Estimated by a model fitted to DFT

Task: estimate the ML-estimated r2SCAN result for the La_Si-V_Si pair in the +3 charge state in SiC (3C).
Answer: hopping barrier for long-range diffusion 5.91 eV

Task: estimate the ML-predicted HSE06 result for Be_Hf bound to a nearest-neighbour Hf vacancy with charge -6 in monoclinic HfO2.
Answer: long-range migration barrier 2.13 eV

Q: What does estimated r2SCAN give for the Lu_Ta–V_Ta complex in TaN (P-6m2) (WC-type)?
A: The rate-limiting migration barrier is 4.31 eV.

Q: What does surrogate r2SCAN give for vacancy-mediated K_In (V_In partner) with charge -5 in InP (zinc-blende)?
A: The activation energy for migration is 2.09 eV.

Q: What does estimated r2SCAN give for diffusing P interstitials [+3] in wurtzite BeO?
A: The long-range migration barrier is 2.3 eV.

Task: estimate the surrogate r2SCAN result for Al interstitial with charge -1 in Si3N4 (P63/m) (β-phase).
Answer: diffusion barrier 0.49 eV

Task: estimate the ML-estimated r2SCAN result for interstitial Pt, q = +2 in ZnS (zinc-blende).
Answer: migration energy 0.93 eV

Q: What does ML-predicted HSE06 give for In_i in charge state +1 in zinc-blende CdTe?
A: The rate-limiting migration barrier is 0.87 eV.

Q: What does ML-HSE06 give for B(i)(+1) in YOF (rhombohedral)?
A: The migration enthalpy is 1.08 eV.

Q: What does ML-HSE06 give for interstitial Cr atoms carrying total charge +1 in TiO2 (I41/amd) (anatase)?
A: The activation energy for migration is 0.96 eV.

Task: estimate the ML-r2SCAN result for the +3 state of the interstitial Al atom in SiGe, ordered as zinc blende (the real alloy is random).
Answer: energy barrier for diffusion (excluding formation) 1.2 eV

Q: What does surrogate r2SCAN give for Pt in interstitial configuration in the 0 charge state in YF3 (orthorhombic)?
A: The long-range migration barrier is 1.19 eV.